Machine-learning estimates, not calculations

ScGe(010) (Cmcm) covered by Na(100) (Im-3m) by surrogate r2SCAN+rVV10 => work of separation 0.65 J/m²
Sr2TiO4(001) (I4/mmm) covered by As2O5(100) (P2_12_12_1) by surrogate r2SCAN+rVV10 => work of separation 1.38 J/m²
Mg2Sn(110) (Fm-3m) covered by TaIr3(111) (Pm-3m) by surrogate r2SCAN+rVV10 (remark: this method failed a lab check: work of separation) => work of separation 2.78 J/m²
AlSb(111)B (F-43m) covered by InAs(111)A (F-43m) by surrogate r2SCAN+rVV10 => work of separation 2.13 J/m²
SrHfO3(001)–La(001) interface by surrogate r2SCAN+rVV10 (remark: this method failed a lab check: a work of adhesion's change between two substrates) => work of separation 1.43 J/m²
TbMg(100) (Pm-3m) covered by MgCu2(100) (Fd-3m) by surrogate r2SCAN+rVV10 => work of separation 2.47 J/m²
La2TiO5(100) (Pnma) covered by Hf5Si3(10-10) (P6_3/mcm) by surrogate r2SCAN+rVV10 (remark: this method failed a lab check: work of separation) => work of separation 2.14 J/m²
BN(0001) (P6_3/mmc) covered by FeSe2(010) (Pnnm) by surrogate r2SCAN+rVV10 => work of separation 0.29 J/m²
Fm-3m Al(111) on P-3m1 CaMg2N2(10-11) by surrogate r2SCAN+rVV10 (remark: this method failed a lab check: work of separation) => work of separation 0.98 J/m²
R-3m Sb(0001) on P-421m BaSe3(100) by surrogate r2SCAN+rVV10 (remark: this method failed a lab check: work of separation) => work of separation 0.44 J/m²
TmIn3(100) (Pm-3m) covered by YP(100) (Fm-3m) by surrogate r2SCAN+rVV10 => work of separation 1.27 J/m²
Fm-3m ScSb(100) on Fm-3m Au(110) by surrogate r2SCAN+rVV10 => work of separation 1.7 J/m²